Estimated by a model fitted to DFT

Pm-3m TmAu (100) on top of Fd-3m Y2Ti2O7 (100) by surrogate r2SCAN+rVV10 (remark: this method failed a lab check: work of separation) → W_sep 2.13 J/m2
I4/mmm TiAl3(001) on Cmcm NbB(111) by surrogate r2SCAN+rVV10 → W_sep 4.2 J/m2
Im-3m Ta (111) on top of I4/mcm CoSn2 (101) by surrogate r2SCAN+rVV10 → W_sep 3.35 J/m2
Pm-3m YPd3 (111) on top of Fddd TiSi2 (010) by surrogate r2SCAN+rVV10 → W_sep 3.09 J/m2
P63/mmc NbSe2(0001) on P4/nmm AgLaOS(001) by surrogate r2SCAN+rVV10 (remark: this method failed a lab check: work of separation) → W_sep 0.9 J/m2
P-6m2 WC (10-10) on top of P4/nmm LaOBr (001) by surrogate r2SCAN+rVV10 (remark: this method failed a lab check: work of separation) → W_sep 0.25 J/m2
Fm-3m Tl2PtCl6(110) on Fm-3m CaF2(110) by surrogate r2SCAN+rVV10 → W_sep 0.22 J/m2
I4/m Nb5Te4 (110) on top of P63/m Si3N4 (10-10) by surrogate r2SCAN+rVV10 (remark: this method failed a lab check: work of separation) → W_sep 1.07 J/m2
Ia-3 La2O3 (110) on top of P213 ZrOS (110) by surrogate r2SCAN+rVV10 → W_sep 2.01 J/m2
Fm-3m GeTe (100) on top of P-3m1 CaCd2As2 (10-11) by surrogate r2SCAN+rVV10 → W_sep 0.58 J/m2
P42/mnm RuO2(110) on R-3m AgScO2(01-12) by surrogate r2SCAN+rVV10 (remark: this method failed a lab check: work of separation) → W_sep 1.81 J/m2
Pm-3m ScPt (111) on top of P63/mmc AuSn (10-11) by surrogate r2SCAN+rVV10 → W_sep 2.48 J/m2
P-6m2 WC (10-10) on top of P4132 Nb3Al2C (100) by surrogate r2SCAN+rVV10 → W_sep 3.98 J/m2
interface between Ag (001) and LiNbO3 (11−20) by surrogate r2SCAN+rVV10 (remark: this method failed a lab check: a work of adhesion's change between two substrates) → W_sep 0.7 J/m2
P63/mmc MgMoN2 (0001) on top of Immm CsS (011) by surrogate r2SCAN+rVV10 → W_sep 1.07 J/m2
P63/mmc TiSe (10-10) on top of Pm-3m RuAl (110) by surrogate r2SCAN+rVV10 → W_sep 2.53 J/m2
I4/mmm In (110) on top of R-3c TeO3 (01-12) by surrogate r2SCAN+rVV10 (remark: this method failed a lab check: work of separation) → W_sep 3.15 J/m2
Pm-3m TiRu (100) on top of R-3m RbLaS2 (10-14) by surrogate r2SCAN+rVV10 (remark: this method failed a lab check: work of separation) → W_sep 1.65 J/m2
interface between AgMg (110) and BiOCl (001) by surrogate r2SCAN+rVV10 (remark: this method failed a lab check: a work of adhesion's change between two substrates) → W_sep 0.44 J/m2
interface between Be (0001) and WSi2 (001) by surrogate r2SCAN+rVV10 (remark: this method has passed no lab check, and failed one on pairs that react) → W_sep 2.46 J/m2
R-3m Bi (0001) on top of F-43m GaAs (110) by surrogate r2SCAN+rVV10 (remark: this method failed a lab check: work of separation) → W_sep 0.4 J/m2
Im-3m W(111) on P6/mmm SrPd5(0001) by surrogate r2SCAN+rVV10 → W_sep 4.62 J/m2
P213 OsSi (100) on top of R-3m AgScO2 (01-12) by surrogate r2SCAN+rVV10 → W_sep 1.99 J/m2
interface between Zr (0001) and ZrSiO4 (100) by surrogate r2SCAN+rVV10 (remark: this method failed a lab check: a work of adhesion's change between two substrates) → W_sep 1.86 J/m2